ML-r²SCAN+SOC gives rhombohedral Hf$_3$AlF$_{15}$ [R$\bar{3}$c, No. 167] an energy separation of the spin-split valence bands of 0.00 meV.